Machine-learning estimates, not calculations

Compound	Symmetry	Case	Method	Remark	Result
zinc-blende GaSb	-	Ga in place of one Sb atom paired with an extra, interstitial Cl atom	estimated HSE06	shallow levels aren't counted	0/-1 level, VBM-referenced 0.17 eV
wurtzite GaN	-	interstitial N atom in the first coordination shell of a single Ga interstitial	ML-estimated HSE06	shallow levels aren't counted	transition level above valence band (+3/+2) 0.34 eV
α-quartz SiO2	-	Re on Si's site next to a vacancy of O	surrogate HSE06	-	binding energy of the complex formed via Re_Si(-1) + v_O(-1) → Re_Si–v_O(-2) 1.73 eV
monoclinic HfO2	-	complex of a single Cr interstitial and the B-on-Hf substitution at nearest-neighbour separation	surrogate HSE06	shallow levels aren't counted	ε(+3/+2) referenced to the valence band edge 1.73 eV
rutile SnO2	-	N_O substitution paired with interstitial fluorine	ML-estimated HSE06	-	binding energy of the pair in charge state +4 1.84 eV
wurtzite AlN	-	nearest-neighbor pair of I on the N site and an As atom occupying a N site	estimated HSE06	-	binding energy (positive if they attract) (between neutral defects) 0.28 eV
α-Al2O3	-	Li on the Al site beside C substituting for Al	ML-predicted HSE06	-	binding energy of the pair in charge state 0 1.65 eV
GeO2	-	N on interstitial sites [+3], rutile	ML-predicted HSE06	-	migration barrier 1.52 eV
AlAs	F-43m	palladium migration by the interstitial mechanism, zinc-blende, charge +2	surrogate r2SCAN	-	kinetic barrier to long-range diffusion 0.73 eV
h-BN	-	nearest-neighbor pair of antimony at a boron site and substitutional sodium on the boron sublattice	ML-predicted HSE06	-	binding energy (positive if they attract) (Fermi level at the conduction band's bottom) 0.11 eV
monoclinic ZrO2	-	Zr in place of one O atom paired with a Cl interstitial	ML-HSE06	shallow levels aren't counted	depth of the 0/-1 level below the CBM 1.16 eV
bulk 2H-MoS2	-	single Zn atom replacing Mo as a nearest neighbour of Sr on the Mo sublattice	surrogate HSE06	shallow levels aren't counted	transition level above valence band (0/-1) 0.39 eV
SiGe, ordered as zinc blende (the real alloy is random)	-	Fe_i-N_i pair	ML-estimated HSE06	-	complex binding energy for total charge -1 0.67 eV
diamond cubic Si	Fd-3m	one Cu atom in an interstitial position and Si at an interstitial site side by side	ML-HSE06	shallow levels aren't counted	0/-1 level relative to the VBM 0.95 eV
zinc-blende GaAs	-	Ti substituting for Ga immediately neighbouring the As monovacancy	ML-predicted HSE06	shallow levels aren't counted	energy of the +2/+1 transition above the valence band top 0.24 eV
InGaAs2	P-4m2	hafnium migration by the interstitial mechanism, ordered zinc-blende, charge +2	ML-estimated HSE06	-	migration barrier 1.23 eV
bixbyite Sc2O3	-	+2 state of Ca interstitial	surrogate r2SCAN	-	migration energy 1.72 eV
zinc-blende ZnTe	-	substitutional As on the Zn sublattice paired with Zr replacing a Zn atom	estimated HSE06	-	pair binding energy at total charge +3 -0.37 eV
hexagonal La2O3	-	Na at a site normally held by La as a nearest neighbour of the Nb_La substitutional defect	ML-predicted HSE06	-	binding energy (positive if they attract) (Na_La(-2) + Nb_La(-2) → Na_La–Nb_La(-4)) -0.24 eV
zinc-blende InP	-	interstitial C atom paired with the F_i defect at nearest-neighbour distance	ML-HSE06	-	energy gain upon C_i(+2) + F_i(-1) → C_i–F_i(+1) 1.61 eV
rock-salt MgO	-	P on O's site next to interstitial Be	ML-HSE06	-	binding energy (positive if they attract) (P_O(-1) + Be_i(+2) → P_O–Be_i(+1)) 2.01 eV
Cu2O	Pn-3m	substitutional Cu on the O site directly beside Hf substituting for Cu	ML-HSE06	shallow levels aren't counted	+1/0 thermodynamic level (from VBM) 1.08 eV
TiO2	I41/amd	Fe migration by the vacancy mechanism, anatase, on Ti's site, paired with a vacancy of Ti, charge -4	estimated r2SCAN	-	diffusion barrier 2.17 eV
α-Ge	-	complex of K on the Ge sublattice and a single F atom replacing Ge at nearest-neighbour separation	ML-HSE06	shallow levels aren't counted	+1/0 charge-state transition energy above the VBM 0.06 eV